Estimates for ideal, clean interfaces

{"formula": "rhombohedral Sb2Te2Se(0001) covered by trigonal CaMg2N2(0001)", "xc": "ML-predicted r2SCAN+rVV10", "work of separation per unit area [J/m^2]": 0.43}
{"formula": "tetragonal TeO2(110) covered by orthorhombic Cu3Al(100)", "xc": "ML-predicted r2SCAN+rVV10", "remark": "this method failed a lab check: work of separation", "work of separation per unit area [J/m^2]": 0.81}
{"formula": "tetragonal MoO2(001) covered by tetragonal Zr3Si(100)", "xc": "ML-predicted r2SCAN+rVV10", "work of separation per unit area [J/m^2]": 3.49}
{"formula": "I4/mcm Mo2B(101) on P4/mmm MnPd(110)", "xc": "ML-predicted r2SCAN+rVV10", "work of separation per unit area [J/m^2]": 3.7}
{"formula": "Fd-3m CoAl2O4(100) on Pnma SrHfO3(010)", "xc": "ML-predicted r2SCAN+rVV10", "work of separation per unit area [J/m^2]": 2.37}
{"formula": "orthorhombic LaGaO3(100) covered by hexagonal MnAs(10-10)", "xc": "ML-predicted r2SCAN+rVV10", "remark": "this method failed a lab check: work of separation", "work of separation per unit area [J/m^2]": 1.18}
{"formula": "rhombohedral KErTe2(0001) covered by orthorhombic Ni2Si(101)", "xc": "ML-predicted r2SCAN+rVV10", "remark": "this method failed a lab check: work of separation", "work of separation per unit area [J/m^2]": 0.45}
{"formula": "Cmcm Nb2B3(010) on P63mc GaN(10-10)", "xc": "ML-predicted r2SCAN+rVV10", "remark": "this method failed a lab check: work of separation", "work of separation per unit area [J/m^2]": 2.82}
{"formula": "rhombohedral RbTmO2(0001) covered by cubic Rb2SnCl6(111)", "xc": "ML-predicted r2SCAN+rVV10", "work of separation per unit area [J/m^2]": 0.32}
{"formula": "tetragonal InGaAs2(100) [zincblende (110)] covered by cubic BaSnO3(110)", "xc": "ML-predicted r2SCAN+rVV10", "work of separation per unit area [J/m^2]": 1.39}
{"formula": "tetragonal MnPt(101) covered by cubic Th(100)", "xc": "ML-predicted r2SCAN+rVV10", "work of separation per unit area [J/m^2]": 3.14}
{"formula": "cubic NbIr3(100) covered by cubic Cs(110)", "xc": "ML-predicted r2SCAN+rVV10", "work of separation per unit area [J/m^2]": 1.36}
{"formula": "R-3m Ca2AsI(10-14) on Pnma CuSbS2(001)", "xc": "ML-predicted r2SCAN+rVV10", "work of separation per unit area [J/m^2]": 0.68}
{"formula": "Au(001) on YAlO3(100) (orthorhombic perovskite structure)", "xc": "ML-predicted r2SCAN+rVV10", "remark": "this method failed a lab check: a work of adhesion's change between two substrates", "interface separation energy [J/m^2]": 1.01}
{"formula": "hexagonal Ru(10-10) covered by tetragonal TaNi2(110)", "xc": "ML-predicted r2SCAN+rVV10", "work of separation per unit area [J/m^2]": 5.8}
{"formula": "Fm-3m Rh2P(111) on F-43m AlP(110)", "xc": "ML-predicted r2SCAN+rVV10", "remark": "this method failed a lab check: work of separation", "work of separation per unit area [J/m^2]": 1.63}
{"formula": "orthorhombic BaCu2Se2(001) covered by orthorhombic BaPd(111)", "xc": "ML-predicted r2SCAN+rVV10", "remark": "this method failed a lab check: work of separation", "work of separation per unit area [J/m^2]": 1.8}
{"formula": "cubic BaNbO3(110) covered by hexagonal TiB2(10-11)", "xc": "ML-predicted r2SCAN+rVV10", "work of separation per unit area [J/m^2]": 1.93}
{"formula": "tetragonal AuI(001) covered by cubic TbMg(110)", "xc": "ML-predicted r2SCAN+rVV10", "remark": "this method failed a lab check: work of separation", "work of separation per unit area [J/m^2]": 1.56}
{"formula": "tetragonal AgGaSe2(101) covered by cubic CuI(100)", "xc": "ML-predicted r2SCAN+rVV10", "work of separation per unit area [J/m^2]": 0.39}
{"formula": "orthorhombic BaPbO3(121) covered by tetragonal Mo3B2(201)", "xc": "ML-predicted r2SCAN+rVV10", "remark": "this method failed a lab check: work of separation", "work of separation per unit area [J/m^2]": 3.68}
{"formula": "tetragonal Sr2ZnN2(110) covered by monoclinic Nb2O5(111)", "xc": "ML-predicted r2SCAN+rVV10", "work of separation per unit area [J/m^2]": 1.76}
{"formula": "Pm-3m HoTl(110) on Fm-3m ThN(100)", "xc": "ML-predicted r2SCAN+rVV10", "work of separation per unit area [J/m^2]": 1.85}
{"formula": "Sr(111) on AlN(11−20) (wurtzite structure)", "xc": "ML-predicted r2SCAN+rVV10", "remark": "this method failed its lab check", "interface separation energy [J/m^2]": 1.39}